However they are worded, all statements below give machine-learned estimates of the named method's results, not calculations or measurements. Some random noise has been added.

Surrogate HSE06 puts the pair binding strength (energy by which the neutral pair lies below its separate neutral constituents) for the Co_i defect directly beside Sb substituting for N in bulk hexagonal BN at 1.77 eV.
With the surrogate HSE06 functional, the binding energy of the added interstitial for Fe at an interstitial site added to the Ga2V cluster in Si (Fd-3m) (remark: all defects neutral) works out to 2.5 eV.
For a film of Ca(111) on TaN-ended Ta2N(-12-11) (ε-Fe2N structure) with 4.9e14 atoms/cm² of C at the interface (remark: this method has passed no lab check, and failed one on pairs that react), surrogate r2SCAN+rVV10 gives the work of separation as 2.6 J/m2.
The value we adopt for the surrogate HSE06 complex binding energy (sum of the two neutral formation energies minus that of the neutral pair) of the first-neighbour pair formed by a single As atom replacing O and the F-on-O substitution in θ-Al2O3 is 2.8 eV.
System: the Mn interstitial trapped by a vacancy with one B on neighbouring lattice sites in germanium (remark: all defects neutral); functional: surrogate HSE06; interstitial-to-cluster binding energy: 4.28 eV.
When the nearest-neighbour configuration of Sn on a host lattice site and interstitial C in germanium is treated with surrogate HSE06, the binding energy (neutral pair relative to its separate neutral parts, positive if bound) is about 0.56 eV.
Within the surrogate r2SCAN approximation, the segregation energy (minimum dopant energy over interface sites minus its energy within the semiconductor) for Mg substituting for Ge at the amorphous TiZrO4/Ge(001) interface (remark: an idealized interface; a learned potential made the glass) takes the value -2.86 eV.
Result for a single Te atom replacing Si in the interfacial region of Na/Si(110) (remark: an idealized interface), surrogate r2SCAN level, bulk-to-interface segregation energy: about -2.5 eV.
Evaluating the defect-pair binding energy (all species neutral, positive for attraction) for a complex of interstitial Sc and H substituting for O at nearest-neighbour separation in wurtzite BeO with surrogate HSE06 gives 2.7 eV.
The entry for the Ta(110)/polar orthorhombic hafnia-type HfO2(110) boundary decorated with 0.56 ML of Cl (remark: not checked against measurements) records the surrogate r2SCAN impurity-modified work of separation as 0.5 J/m².
The neutral-state binding energy obtained with surrogate HSE06 for LaAlO3 containing the S-on-O substitution and Sb substituting for La as nearest neighbours is about 0.43 eV.
